Estimated by a model fitted to DFT

formula & space group & case & functional & result \\
\hline
cubic BN & - & nearest-neighbor pair of a H atom at an interstitial site and a La atom occupying a B site & ML-predicted HSE06 & binding energy (positive if they attract) (between neutral defects) 0.71 eV \\
quartz-type GeO2 & - & Be_i-F_i complex & surrogate HSE06 & binding energy of the complex formed via Be_i(+2) + F_i(-1) → Be_i–F_i(+1) 2.31 eV \\
wurtzite GaN & - & Be on Ga's site next to Sr on Ga's site & ML-HSE06 & complex binding energy for total charge -1 0.82 eV \\
4H-SiC & P63mc & interstitial C atom in the first coordination shell of a single As atom replacing C & ML-HSE06 & pair binding energy for a Fermi level at the valence band's top -0.77 eV \\
2H-AlN & - & interstitial N with a single Be interstitial as its nearest neighbour & surrogate HSE06 & charge-conserving binding energy for Be_i(+2) + N_i(+1) → Be_i–N_i(+3) -1.05 eV \\
β-Ga2O3 & - & one Zn atom in place of a host Ga atom immediately neighbouring the P-on-O substitution & estimated HSE06 & binding energy (positive if they attract) (between neutral defects) 2.22 eV \\
monoclinic HfO2 & - & K_Hf-Lu_Hf complex & ML-estimated HSE06 & pair binding energy (K_Hf(-1) + Lu_Hf(-1) → K_Hf–Lu_Hf(-2)) 0.2 eV \\
diamond cubic Si & Fd-3m & Co interstitial next to the N_i defect & surrogate HSE06 & binding energy when E_F lies at the conduction band's bottom 1.51 eV \\